Please note that all values here are machine-learned estimates of the indicated method's results, not actual calculations or measurements. Some random noise has been added.

Surrogate r2SCAN segregation energy (best interface site versus semiconductor bulk, negative values favour pile-up) for B at a site normally held by Si at an interface site in the amorphous Hf0.7Al0.3O1.59N0.18/SiGe(001) stack (remark: an idealized interface; a learned potential made the glass): -0.4 eV.
Surrogate r2SCAN puts the interface segregation energy (referenced to the dopant inside the semiconductor, negative if the best interface site attracts it) for one Ga atom in place of a host Si atom at the interface between Yb3Ge5 and Si(111) (remark: an idealized interface) at -0.7 eV.
The surrogate r2SCAN number for the best-site segregation energy (interface minus semiconductor interior) of substitutional Mg at the Si(001) face beneath a layer of Na (remark: an idealized interface) is -2.0 eV.
Entry for a substitutional Be atom at the interface between Au3Zn and Si(111) (remark: an idealized interface): surrogate r2SCAN segregation energy = -0.8 eV.
According to surrogate r2SCAN, the bulk-to-interface segregation energy for one O atom in an interstitial position at the interface of Si(001) with an overlayer of HfRh (relaxed from COD 1522742) (remark: an idealized interface) equals -0.24 eV.
In this work, the interface segregation energy (referenced to the dopant inside the semiconductor, negative if the best interface site attracts it) for the Zr3Cu4Si2/Si(110) interface with an extra Li atom between lattice sites (remark: an idealized interface) at the surrogate r2SCAN level is -0.40 eV.
In surrogate r2SCAN, the solute segregation energy (energy with the dopant at its preferred interface site less that with it in the semiconductor) associated with Bi on a host lattice site at the Ge(001) face beneath a layer of amorphous Tm0.9Zn0.1O1.45 (remark: an idealized interface; a learned potential made the glass) is about -1.1 eV.
For an extra Al atom between lattice sites where PtSn (relaxed from COD 1539840) meets Si(110) (remark: an idealized interface), the best-site segregation energy (interface minus semiconductor interior) at the surrogate r2SCAN level of theory is -2.84 eV.
Surrogate r2SCAN puts the interfacial segregation energy (energy at the preferred interface site, taking the semiconductor interior as zero) for C occupying one Ge site at the ScSi/Ge(110) interface (remark: an idealized interface) at -0.88 eV.
